- crystalline NbN deposited on amorphous HfSiO4, with 7 O/nm² at the interface: ML-DFT-r2SCAN (remark: a learned potential made the glass; this method failed a lab check) effective work function 5.7 eV